Estimated by a model fitted to DFT

Calculations on the Be_Hf substitutional defect and substitutional Be on the Hf site on neighbouring sites in monoclinic HfO2 in P21/c with ML-HSE06 yield an energy gain upon Be_Hf(0) + Be_Hf(+1) → Be_Hf–Be_Hf(+1) of 1.69 eV.